Properties predicted by machine learning (not simulated directly)

crystal; symmetry; system; method; remark; result
BiTeSe glass (atomic ratio Bi:Te:Se = 23:46:31); -; -; ML-r²SCAN+rVV10; a learned potential made the glass; Young's modulus 20.6 GPa
Sc3NbN4; P63/mmc; -; ML-r²SCAN; -; shear modulus 186 GPa
SrS(100) (Fm-3m)/SrMg₂As₂(0001) (P-3m1); -; -; ML-r²SCAN+rVV10 with HSE06 band edges; -; valence offset (film less substrate) -1.77 eV
monoclinic Sc₄Y₂Te₉; C2/m, no. 12; T/K = 300; ML-r²SCAN+rVV10; -; isotopically pure lattice thermal conductivity 2.49 W/(m K)
In₀.₅Al₀.₅As₀.₅₆₂₅P₀.₄₃₇₅/GaAs₀.₂₅P₀.₇₅ heterojunction, pseudomorphic on InSb(001); -; -; ML-HSE06+SOC; this method failed a lab check; electron barrier from the first layer into the second -0.47 eV
GaP/AlAs0.5625P0.4375 on GaP(001); -; -; ML-HSE06+SOC; this method failed a lab check; electron barrier from the first layer into the second -0.56 eV
InSbTe glass (atomic ratio In:Sb:Te = 24:8:68); -; -; ML-r²SCAN+rVV10; a learned potential made the glass; Young's modulus 23.2 GPa
Ta2InO6F; P-3; -; ML-r²SCAN; without LO-TO splitting; highest zone-center phonon frequency 901 cm-1
tetragonal GaVMn; P4/nmm, no. 129; -; ML-r²SCAN; -; plasma frequency 3.40 eV
La₁₃.₄Zn₁₁.₁Hf₇.₆Nb₆.₁O₆₁.₈ glass; -; -; ML-r²SCAN; a learned potential made the glass; static dielectric constant 21.6
tetragonal In₃Ru; P4₂/mnm, no. 136; Zr-for-In substitution; ML-r²SCAN with HSE06 band edges; further charges may be stable; transition level above valence band (+1/0) 0.52 eV
monoclinic PuCs₅O₆; C2/m, no. 12; -; ML-r²SCAN+rVV10; -; hole mass 3.21 m_e
Ni2SbN3; Imm2; (001) surface; ML-RPBE; -; adsorption energy of OH by RPBE 0.32 eV
La₂₆Y₁₄O₆₀ glass; -; -; ML-r²SCAN; a learned potential made the glass; static dielectric constant 23.5
ScAl₃(111) (Pm-3m) covered by ScAs(100) (Fm-3m); -; -; ML-r²SCAN+rVV10; this method failed a lab check; work of separation 1.55 J/m²
BaSe(100) (Fm-3m)/TiO₂(110) (P4₂/mnm); -; -; ML-r²SCAN+rVV10 with HSE06 band edges; -; valence offset (film less substrate) 2.45 eV
cubic InSb; F-43m, no. 216; Sb vacancy; ML-DD-RSH-CAM; further charges may be stable; transition level above valence band (+1/0) 0.40 eV
Fe6GaGe; P63/mmc; -; ML-r²SCAN; -; plasma frequency 4.54 eV
trigonal Cd₄TeS₃; P3m1, no. 156; temperature: 300; ML-r²SCAN+rVV10; -; mean lattice thermal conductivity with one isotope of each element at 300 K by the Boltzmann equation in r2SCAN 3.9 W/(m K)
W2B; I4/mcm; (001) surface; ML-BEEF-vdW, on RPBE's structures; -; adsorption energy of Cl by BEEF-vdW -2.04 eV
Pm-3m PrCd(110) on P63cm YInO3(11-20); -; -; ML-r²SCAN+rVV10 with HSE06 band edges; "this method failed a lab check; 4f levels left out"; electron barrier 0.00 eV
rhombohedral Zr₂MgHf₈C₃N₇; R-3m, no. 166; -; ML-r²SCAN; -; phonon-limited resistivity at 300 K 23.0 μΩ cm
Bi₂OS₂(001) (P4/nmm)/ZnSe(110) (F-43m); -; -; ML-r²SCAN+rVV10 with HSE06 band edges; -; valence offset (film less substrate) 0.03 eV
La4ThZrO10; P-1; -; ML-r²SCAN; without LO-TO splitting; highest zone-center phonon frequency 642 cm-1